# Values estimated by a neural network

| Formula | Symmetry | Case | Theory | Remark | Charge-state transition level (0/-1) referenced to the VBM [eV] |
|---|---|---|---|---|---|
| CaSn(BO3)2 | R-3 | Cl on O's site | ML-DD-RSH-CAM | further charges may be stable | 6.74 |